Estimates for ideal, clean interfaces

formula	theory	work of separation [J/m²]
film of TiB2(0001) (P6/mmm) on NbIr3(100) (Pm-3m)	surrogate r2SCAN+rVV10	6.93